According to ML-HSE06 + spin-orbit coupling, Ga$_{0.875}$In$_{0.125}$As/In$_{0.125}$Al$_{0.875}$As$_{0.625}$Sb$_{0.375}$ grown on InP(001) (remark: this method failed a lab check) has a VBO (In$_{0.125}$Ga$_{0.875}$As relative to In$_{0.125}$Al$_{0.875}$As$_{0.625}$Sb$_{0.375}$) of 0.17 eV. According to ML-DFT-HSE06, a-Si$_{0.43}$Al$_{0.34}$Y$_{0.23}$O$_{0.86}$N$_{0.57}$ (remark: a learned potential made the glass) has a predicted bandgap with tail states of 4.28 eV. According to ML-DFT-r2SCAN, a (112)-oriented orthorhombic SiTaW surface (space group Pnma) has a surface energy σ of 2.43 J m⁻². At the ML-r²SCAN+U level, orthorhombic FeO$_8$SbSr$_4$ (space group Cmmm) shows a hole effective mass m$_h$* of 4.0 m₀.